Surrogate-model predictions

When Pm-3m Ba3SnO(111) on I4/mmm Bi2O2Te(101) is calculated with ML-predicted r2SCAN+rVV10 (remark: this method failed a lab check: work of separation), the work of separation (WoS) is 1.71 J m⁻².
We ran ML-predicted r2SCAN+rVV10 on AlAs(111)B covered by WS2(0001) and found that its work of separation (WoS) is 0.47 J m⁻².